Estimates, from a fitted model

# ML-estimated modulus of compression [gigapascals]; ML-estimated volume per atom V₀ [Å³ per atom]; ML-estimated characteristic Debye temperature [kelvin]
Nd₂OsO₂: 143 16.9 300
As₄H₄NClO₆: 25.0 13.1 270
SmO2: 167 13.4 420
GdPtGa: 114 19.7 210
CaY₂: 31.3 37 220
Zr₆CoIn₂: 100 22 280
LuV₀.₀₃P₀.₉₇O₄: 169 11.6 490
S₂Pb: 56 24 210
Hg0.04Ni0.96Cr2O4: 188 10.2 480
AlSe₂: 22.5 26 210
Co₂MnO₃: 155 10.2 470
NdTbO₃: 150 14.8 400
LuAu₃F₁₂: 22.5 15.2 170
Nb₂Si₅: 182 14.6 680
RhN (#186): 270 10.5 440
CaGd₂Ho₂O₇: 138 14.0 410
ErSi12: 92 18.6 510
Ru₅PTe₈: 85 23 240
PdPb: 86 21 170
NbCu₂: 170 13.7 380
Li2Nd3Ni2O7: 126 11.5 430
CaAs₂: 45.9 23 290
NaLi₂Ga₂Al₃O₉: 89 11.2 570
MoSi1.94Sb0.06: 204 13.7 720